Machine-learning estimates, not calculations

* α-Al2O3 in R-3c, nearest-neighbor pair of magnesium at an aluminum site and barium substituting for aluminum: estimated HSE06 stabilization energy of the pair in Ba_Al(+1) + Mg_Al(0) → Ba_Al–Mg_Al(+1) 1.11 eV
* monoclinic HfO2, C replacing a Hf atom paired with an extra, interstitial K atom: ML-estimated HSE06 pair binding energy (C_Hf(+2) + K_i(+1) → C_Hf–K_i(+3)) 0.81 eV
* ZrSiO4 in I41/amd, C_O-Y_Si complex: ML-predicted HSE06 fixed-charge binding energy for C_O(+2) + Y_Si(-1) → C_O–Y_Si(+1) 2.19 eV
* h-BN, complex of substitutional I on the N site and the In-on-B substitution at nearest-neighbour separation: ML-HSE06 neutral-state association energy 1.95 eV
* germanium, Te_Ge substitution next to substitutional Te on the Ge sublattice: ML-predicted HSE06 binding energy with the Fermi level at mid-gap -0.88 eV
* zinc-blende AlAs, vacancy left by a missing As atom with B on the Al sublattice as its nearest neighbour: ML-estimated HSE06 neutral-state association energy 0.27 eV
* wurtzite GaN, complex of a vacancy on the Ga site and a N interstitial: ML-HSE06 E_B (neutral) 4.8 eV
* monoclinic Ga2O3, Al_Ga substitution paired with substitutional Fe on the Ga sublattice: ML-HSE06 pair binding energy at total charge -1 0.01 eV
* sinoite (Si2N2O), interstitial H and the Be-on-Si substitution side by side: estimated HSE06 binding energy (positive if they attract) (between neutral defects) 5.35 eV
* alpha-quartz GeO2, interstitial N and one F atom in an interstitial position on neighbouring sites: ML-predicted HSE06 fixed-charge binding energy for F_i(0) + N_i(+2) → F_i–N_i(+2) 1.36 eV
* bixbyite Sc2O3, carbon interstitial paired with interstitial hydrogen: ML-estimated HSE06 E_B (neutral) 2.89 eV
* rutile (TiO2), interstitial H next to interstitial Ni: surrogate HSE06 binding energy associated with H_i(0) + Ni_i(0) → H_i–Ni_i(0) 0.09 eV
* c-Si, In at a substitutional site next to a vanadium interstitial: ML-estimated HSE06 E_bind (energy cost of separating the pair) for Fermi level in the middle of the gap 0.98 eV
* HfZrO4 in Pc, N_O-Na_Zr complex, an ordered alloy: estimated HSE06 binding energy, neutral complex from neutral partners 3.81 eV
* zinc-blende CdTe in F-43m, phosphorus atom occupying a tellurium site beside manganese on the cadmium site: ML-HSE06 energy gain upon Mn_Cd(+1) + P_Te(-1) → Mn_Cd–P_Te(0) 0.54 eV
* zinc-blende InP, Ca occupying one In site directly beside substitutional O on the P site: ML-predicted HSE06 binding energy evaluated at mid-gap 1.19 eV